Estimates for ideal, clean interfaces

## TiN(100)/VTc(110)
ML-estimated r2SCAN+rVV10 results
work of interfacial separation: 2.67 J/m^2

## I4/mmm In(101) on Cmcm CaPtO3(110)
ML-estimated r2SCAN+rVV10 results
remark: this method failed a lab check: work of separation
work of interfacial separation: 2.32 J/m^2